# ML estimates for possibly hypothetical materials

With ML-HSE06 with spin–orbit coupling, we obtain for the In0.9375Ga0.0625As0.9375Sb0.0625/In0.1875Ga0.8125As0.8125P0.1875 heterojunction on a (001) InP substrate (remark: this method failed a lab check) an electron barrier from In0.9375Ga0.0625As0.9375Sb0.0625 into In0.1875Ga0.8125As0.8125P0.1875 of 0.4 eV.

Calculations on In0.875Ga0.125As/Al0.1875Ga0.8125As0.875P0.125 on GaAs(110) with ML-HSE06 with spin–orbit coupling (remark: this method failed a lab check) yield an electron barrier from In0.875Ga0.125As into Al0.1875Ga0.8125As0.875P0.125 of 0.7 eV.

Calculations on the ZnxCd1−xSe (x = 0.1875)/In0.375Al0.25Ga0.375P0.75Sb0.25 heterojunction on a (001) InP substrate with ML-HSE06 with spin–orbit coupling (remark: this method failed a lab check) yield an electron barrier from Zn0.1875Cd0.8125Se into In0.375Al0.25Ga0.375P0.75Sb0.25 of 0.7 eV.

With ML-HSE06 with spin–orbit coupling, we obtain for the In0.5Al0.375Ga0.125P/In0.25Al0.25Ga0.5As heterojunction on a (001) InP substrate (remark: this method failed a lab check) an electron barrier from In0.5Al0.375Ga0.125P into In0.25Al0.25Ga0.5As of -0.3 eV.